Estimates from a network trained on simulations (not simulated directly)

Task: estimate the ML-HSE06 + SOC result for InP/In0.125Al0.125Ga0.75As on InP(001) (remark: this method failed a lab check).
Answer: CBO (In0.125Al0.125Ga0.75As relative to InP) -0.07 eV

Task: estimate the ML-DFT-r2SCAN result for a (301)-oriented surface of Hf-Ni-Rh-Ta compound Hf2Ni2Rh4Ta in No. 139.
Answer: specific surface energy 2.32 J/m2

Q: What does ML-DFT-r2SCAN give for Ge8Hf5Sc4Se24 in No. 8?
A: The K0 is 26.5 GPa.

Q: What does ML-r2SCAN+rVV10 give for a-Zr0.57Hf0.22La0.21O1.895 (remark: a learned potential made the glass)?
A: The energy of formation is -3.73 eV/atom.

Q: What does ML-DFT-HSE06 give for chlorine substituting for sulfur in IrSSb in No. 61 (remark: further charges may be stable)?
A: The trap level Et − Ev (+/0) is 1.74 eV.

Q: What does ML-r2SCAN with HSE06 band edges give for indium substituting for tin in aluminum tin oxide (Al4SnO7) in No. 31 (growth conditions most conducive to defect formation) (remark: further charges may be stable)?
A: The defect formation energy at mid-gap is 1.10 eV.

Task: estimate the ML-DFT-HSE06 result for C13H15IO4 in No. 1.
Answer: high-frequency dielectric constant ε∞ 2.74

Q: What does ML-DFT-r2SCAN give for a (100)-oriented surface of La-Rh-Ga compound La3RhGa in No. 12?
A: The work function Φ is 2.66 eV.